# A fitted model's guesses for known or invented materials (not calculations)

Crystal  Symmetry  System  Theory  Remark  Result
LiYb3Mn2Zn3Pd6  No. 156  -  ML-r²SCAN  -  plasma frequency 2.76 eV
melt-quenched amorphous Sn0.39Ga0.23In0.22Zr0.16O1.775  -  -  ML-r²SCAN  a learned potential made the glass  static dielectric constant 15.4
NbZr  No. 63  point defect V_Zr⁰, Zr-rich  ML-r²SCAN  -  formation energy 3.09 eV
Mg2BaMoO6  Fm-3m  -  ML-r²SCAN  -  bulk modulus 154 GPa
YB2 (11-20) grown on ZrTe (10-10)  -  -  ML-r2SCAN+rVV10  this method failed a lab check  work of separation 1.11 J/m²
crystalline AgIr on amorphous HfSiO4 with 7 O/nm² between them  -  -  ML-r²SCAN  a learned potential made the glass  unrelaxed work of separation 1.49 J/m²
Y4Ni3Ir  Pm  -  ML-r²SCAN  -  formation energy -0.52 eV/atom
Sc2RuIr(001)  No. 123  -  ML-r²SCAN  -  work function 3.58 eV
MgCO3  No. 167  point defect Al_Mg  ML-r2SCAN with HSE06 band edges  further charges may be stable  transition level above valence band (+1/0) 6.10 eV
amorphous Sb54Mg27Al19 oxynitride with 26% N  -  -  an ML model of a learned potential  -  density 4.49 g/cm³
Hf deposited on c-BN (001)  -  -  ML-r2SCAN with HSE06 band edges  this method failed a lab check  electron barrier 3.15 eV
CsMoO3  Pm-3m  -  ML-r²SCAN  -  shear modulus 123 GPa